Machine-learning estimates, not calculations

compound; symmetry; case; theory; migration barrier [eV]
tetragonal zirconium oxide; P4_2/nmc; Co_i migration, 3+ charge state; ML-predicted DFT-r2SCAN; 2.38